# Output of a DFT surrogate for materials that may not exist

[ML-r²SCAN with HSE06 band edges] ZrO2 (P21/c, No. 14), Ti_Zr (remark: further charges may be stable): trap level Et − Ev (0/−1) = 3.89 eV
[ML-r²SCAN+rVV10 with HSE06 band edges] Sr2MgBiSb (Cmc21), Fe on Mg's site (remark: further charges may be stable): trap level Et − Ev (0/−1) = 0.96 eV
[ML-HSE] Si3N4 (Fd-3m, No. 227), C_N (remark: further charges may be stable): trap level Et − Ev (0/−1) = 1.73 eV
[ML-r²SCAN with HSE06 band edges] cubic Mg3P2, N_P (remark: further charges may be stable): trap level Et − Ev (0/−1) = 2.61 eV
[ML-HSE] Ag2TeSe3 (Cc), Se on Te's site (remark: further charges may be stable): trap level Et − Ev (0/−1) = 0.96 eV
[ML-HSE] LaBO3 (P21/m, No. 11), N_O (remark: further charges may be stable): trap level Et − Ev (0/−1) = 2.25 eV
[ML-r²SCAN with HSE06 band edges] CdNa6Cl8 (Fm-3m, No. 225), O_Cl (remark: further charges may be stable): trap level Et − Ev (0/−1) = 2.68 eV
[ML-r²SCAN+rVV10 with HSE06 band edges] Bi2TeS2 (R3m, No. 160), Rh_Bi (remark: further charges may be stable): trap level Et − Ev (0/−1) = 0.81 eV
[ML-DD-RSH-CAM] MgCdCr4Se8 (F-43m), Cd on Se's site (remark: further charges may be stable): trap level Et − Ev (0/−1) = 1.75 eV
[ML-r²SCAN with HSE06 band edges] Ga8As7P (F-43m, No. 216), C_P (remark: further charges may be stable): trap level Et − Ev (0/−1) = 0.02 eV
[ML-r²SCAN+rVV10 with HSE06 band edges] CuZn2AlTe4 (I-42m), Li on Zn's site (remark: further charges may be stable): trap level Et − Ev (0/−1) = 0.05 eV
[ML-DD-RSH-CAM] Al2PdO5 (Cmcm), Mg on Al's site (remark: further charges may be stable): trap level Et − Ev (0/−1) = 1.35 eV
[ML-HSE] NbLiO3 (R-3, No. 148), Cl_O (remark: further charges may be stable): trap level Et − Ev (0/−1) = 4.35 eV
[ML-DD-RSH-CAM] Ga3AlN4 (Pm), Mg on Al's site (remark: further charges may be stable): trap level Et − Ev (0/−1) = 0.72 eV
[ML-HSE] P4ON6 (Pnnm, No. 58), C_O (remark: further charges may be stable): trap level Et − Ev (0/−1) = 2.83 eV
[ML-HSE] Zn2MgS3 (Imm2, No. 44), N_S (remark: further charges may be stable): trap level Et − Ev (0/−1) = 0.70 eV
[ML-DD-RSH-CAM] Al4In3RbSe8 (P1, No. 1), Al_Rb (remark: further charges may be stable): trap level Et − Ev (0/−1) = 1.64 eV
[ML-HSE] Tl14Ca11O32 (C2, No. 5), O_i (remark: further charges may be stable): trap level Et − Ev (0/−1) = 1.56 eV
[ML-r²SCAN with HSE06 band edges] Al2S3 (Cc, No. 9), Al_S (remark: further charges may be stable): trap level Et − Ev (0/−1) = 2.75 eV
[ML-DD-RSH-CAM] BiFe3Ta3Sb2 (P3m1, No. 156), C_Sb (remark: further charges may be stable): trap level Et − Ev (0/−1) = 0.72 eV
[ML-HSE] TiRaF6 (R-3m, No. 166), O_F (remark: further charges may be stable): trap level Et − Ev (0/−1) = 3.61 eV
[ML-HSE] Sr2NF (Fd-3m, No. 227), O_F (remark: further charges may be stable): trap level Et − Ev (0/−1) = 0.63 eV
[ML-DD-RSH-CAM] Cd4Te3S (Pmm2, No. 25), Li_Cd (remark: further charges may be stable): trap level Et − Ev (0/−1) = 0.04 eV
[ML-r²SCAN with HSE06 band edges] ZnCN2 (I-42d, No. 122), Cu_Zn (remark: further charges may be stable): trap level Et − Ev (0/−1) = 2.46 eV
[ML-HSE] CsRu(CN)3 (Fm-3m), Al on C's site (remark: further charges may be stable): trap level Et − Ev (0/−1) = 1.97 eV
[ML-HSE] AgMg2InSe4 (I-42m), Ag vacancy (remark: further charges may be stable): trap level Et − Ev (0/−1) = 0.29 eV
[ML-r²SCAN with HSE06 band edges] MgO (R3m, No. 160), Vac_O (remark: further charges may be stable): trap level Et − Ev (0/−1) = 5.97 eV
[ML-DD-RSH-CAM] AcMo3CBr8N3 (Ama2), Mo on N's site (remark: further charges may be stable): trap level Et − Ev (0/−1) = 2.55 eV
[ML-DD-RSH-CAM] NiSO4 (Cmcm, No. 63), N_O (remark: further charges may be stable): trap level Et − Ev (0/−1) = 3.92 eV
[ML-r²SCAN with HSE06 band edges] Al7GaAg8Se16 (P-421m), Ag vacancy (remark: further charges may be stable): trap level Et − Ev (0/−1) = 0.16 eV
[ML-HSE] Y2O3 (P-3m1, No. 164), substitutional vanadium on the Y site (remark: further charges may be stable): trap level Et − Ev (0/−1) = 4.22 eV
[ML-HSE] RuGe (P213, No. 198), Ga_Ge (remark: further charges may be stable): trap level Et − Ev (0/−1) = 0.01 eV